Estimates, from a fitted model

Columns: ML-estimated band gap [eV]; ML-estimated total thermal conductivity [W/(cm K)]; ML-estimated shear modulus [GPa]; ML-estimated zero-frequency dielectric constant
Ga5Cl0.98F0.02O7 (P21/c) is 4.71 0.055 59 9.9
K2BaAs2O7 (P21/c) is 4.84 0.0155 21.7 8.8
Ga2CuTe4 is 0.97 0.0331 21.2 12.7
NdRh2FO4 is 1.55 0.0369 57 13.4
AgGeBi3O7 is 2.64 0.0097 31.6 31.6
CaGeAs2O8 (C2/c) is 4.76 0.0407 47.9 9.4
Ca2MgP2 is 2.07 0.0296 33.9 13.7
SmSbO4 is 4.13 0.052 66 14.4
Cs2Ba3Mn8P8 is 0.90 0.0232 27.0 16.4
Pb(SO3)2 is 4.85 0.0142 16.9 19.2
AsSe0.2S0.8I is 1.86 0.0097 9.9 20.8
Si0.66Ge0.34 is 1.03 0.77 62 12.5
Cs4HgI6 is 3.32 0.00355 4.72 6.4
Cd0.94Mg0.06Te is 1.64 0.0265 13.7 10.2
Sm0.01La0.99N5Si3 is 4.55 0.079 101 13.3
Rb6Ge2Se7 is 2.41 0.0074 7.6 7.3
GaCoTe2 is 0.57 0.0419 22.8 16.5
Cs3Bi1.91P0.09Br9 (P321) is 2.53 0.00228 6.6 11.5
Cu2ZnSn0.69Ge0.31S4 (I-4) is 1.63 0.0351 31.4 10.4
InP0.8Sb0.2 is 0.91 0.091 30.4 13.9
GaAs0.89Bi0.11 is 0.76 0.078 42.1 14.9
RuAs0.5S1.45 (Pa-3) is 1.16 0.115 101 18.8
GeS0.49Se0.51 is 1.34 0.0154 20.8 20.2
Rb0.2Na0.8Br (Fm-3m) is 6.75 0.0157 10.0 5.8